Estimates, from a fitted model

compound | ML-estimated formation energy [eV/atom]
Ni2TiLa: -0.32
Er2C2S7: -1.0
LaCu: -0.15
Ag2KSe2: -0.56
SiCd2: 0.02
AlLa3O6 [Cmc21]: -3.7
La2Ga: -0.47
Sr3BPSe3: -1.5
CI3Cl7: -0.16
S2SeTm2: -2.3
Zr0.97Se1.96O0.04: -1.5
VCe2N3 [Immm]: -1.7
W0.204V0.816Se2: -0.72
Mg3Ba: -0.08
S0.53Al0.47: -1.2
europium oxyfluoride: -3.8
MgLa2O4: -3.5
WO2F2: -2.4
PtBr2 [Pnma]: -0.32
Ga3La: -0.59
AlBrO4: -1.2
lead tetraiodide: -0.32
Al8Mn4Yb: -0.31
MgSeO4: -1.7
Sn2Mo: -0.05
CTeO5: -1.2
CsBr0.78Cl0.22: -2.2
Cd2MgF6: -2.9
PNCl6: -0.44
Cr2FeLiO8: -1.8
BiICl2: -0.79
WIr16I4O25: -0.8